Estimates, from a fitted model

Columns: ML-estimated electrical resistivity [μΩ·cm]; ML-estimated formation enthalpy [eV/atom]; ML-estimated melting temperature [K]; ML-estimated atomic volume Ω [Å³ per atom]
NaPd: 5.4 -0.16 981 18.2
Zn1.4Mg0.6Ge (Pnma): 47.8 -0.13 898 17.9
Eu2Cd3Ag9As7 (P-6): 110 -0.31 1081 21
LuPPt (F-43m): 95 -1.33 1994 17.9
HfNb2 (Fd-3m): 56 -0.05 2145 19.5
PrB2Pt2N: 110 -0.85 1961 13.1
Cd3Ir4O13: 374 -0.99 1393 11.9
LaMnGe3: 116 -0.55 1317 19.6
Pd0.4Pt0.6 (Fm-3m): 11.8 -0.02 1858 14.9
CeSr2Si2 (I4/mmm): 166 -0.58 1570 29
Zr3Mn4Si7: 148 -0.66 1891 14.3
Li2SrIr2N2: 139 -0.51 1402 14.9
CLaP2Rh2: 112 -0.86 1726 15.8
HfSi5Fe6: 99 -0.46 1746 12.0
Mn5SiSe2: 327 -0.42 1319 15.9
MgZrGe: 56 -0.64 1872 19.3
Li0.98La0.02Rh2Pb: 10.5 -0.31 1483 15.3
LaMgSb3: 95 -0.77 1249 29
Ba3Ge2Ga2: 235 -0.60 1162 31
Sm0.7Tb0.3 (Fm-3m): 126 -0.04 1285 33
SrCo2P4: 104 -0.69 1468 16.2
Li2Bi11H3: 60 -0.04 551 25
Co0.95Fe0.05: 8.6 0.01 1662 11.2
EuAs2Mo2: 113 -0.66 1756 20
HfFGe (Pnma): 93 -1.88 1588 15.5
YFeAsO (P4/nmm): 2810 -1.97 1837 15.7
PrSn4Ge2Au: 60 -0.37 828 24
Li9Cd4: 15.1 -0.19 594 19.0
CrNiCoGe: 100 -0.22 1451 11.8
KSr3N: 65 -0.39 874 42
Mg0.665Yb0.035Al0.15Li0.15B2: 19.4 -0.28 1912 9.6
Mn3B6Rh20: 62 -0.31 1655 12.5